Estimated by a model fitted to DFT

Calculations on Be_{Hf}-N_{O} in baddeleyite-type HfO2 with surrogate HSE06 (remark: shallow levels aren't counted) yield a transition level above valence band (+2/+1) of 2.07 eV.